SnAl4Sb2Se (I-42m), (101) face by an ML model of the study of adsorption in HSE06 (starting from r2SCAN's structures) => adsorption energy of H by HSE06 -0.3 eV
Pb2TlNb6Ti2C (Immm), (130) face by ML-RPBE => adsorption energy of Cl by RPBE -2.3 eV